Estimated by a model fitted to DFT

Crystal, Symmetry, Case, Functional, Remark, Result
4H-SiC, P63mc, Bi on Si's site next to Te on Si's site, surrogate DFT-HSE06, shallow levels aren't counted, (0/1-) thermodynamic transition level above the valence band edge 2.63 eV
monoclinic HfO2, P21/c, interstitial Mn next to interstitial N, ML-DFT-HSE06, shallow levels aren't counted, (7+/6+) thermodynamic transition level above the valence band edge 0.25 eV